Predictions of a model fitted to DFT for possibly hypothetical materials (not simulated directly):

[ML-r2SCAN] ZnB2S4O16 [C2/c], (20-1) surface, from the bulk band edges: VBM depth below vacuum = 10.08 eV
[ML-r2SCAN] (112)-oriented SnBaS2 surface [C2/c, No. 15], from the bulk band edges: VBM depth below vacuum = 4.15 eV
[ML-HSE06] (102)-oriented C13H12S2 surface [P21212, No. 18], from the bulk band edges: VBM depth below vacuum = 5.56 eV
[ML-HSE06] (10-11)-oriented Ga4ZnAs4S surface [R3m, No. 160], from the bulk band edges: VBM depth below vacuum = 5.15 eV
[ML-HSE06] (100)-oriented PdTl2F9 surface [P2221, No. 17], from the bulk band edges: VBM depth below vacuum = 9.74 eV
[ML-HSE06] (010)-oriented IrInSr2O6 surface [P21/c, No. 14], from the bulk band edges: VBM depth below vacuum = 5.98 eV
[ML-r2SCAN] (11-20)-oriented In2AgF7 surface [R-3m, No. 166], from the bulk band edges: VBM depth below vacuum = 7.01 eV
[ML-HSE06] LaBOSe2 [Pca21], (010) surface, from the bulk band edges: VBM depth below vacuum = 6.41 eV
[ML-r²SCAN+rVV10] (021)-oriented AlNaK2P2 surface [Ibam, No. 72], from the bulk band edges: VBM depth below vacuum = 3.42 eV
[ML-r2SCAN] (20-1)-oriented GaAuAg2F6 surface [C2/m, No. 12], from the bulk band edges: VBM depth below vacuum = 6.77 eV
[ML-HSE06] (101)-oriented BiCu2Co2ScO9 surface [P-1, No. 2], from the bulk band edges: VBM depth below vacuum = 6.89 eV
[ML-HSE06] (101)-oriented HgCuLaSe3 surface [P21/m, No. 11], from the bulk band edges: VBM depth below vacuum = 5.64 eV
[ML-r2SCAN] (010)-oriented In2Ca3O6 surface [Pca21, No. 29], from the bulk band edges: VBM depth below vacuum = 6.26 eV
[ML-HSE06] (110)-oriented AuSiPS4 surface [Pna21, No. 33], from the bulk band edges: VBM depth below vacuum = 6.52 eV
[ML-r2SCAN] (10-10)-oriented CaBa2O3 surface [P-6, No. 174], from the bulk band edges: VBM depth below vacuum = 2.96 eV
[ML-r²SCAN+rVV10] (110)-oriented KSbSe2 surface [P21/c, No. 14], from the bulk band edges: VBM depth below vacuum = 4.54 eV